A fitted model's guesses for possibly hypothetical materials (not simulated directly):

When Ag$_{2}$GeF$_{6}$ (#2) is calculated with ML-r²SCAN, the Fröhlich electron-phonon coupling parameter for holes is 16.7.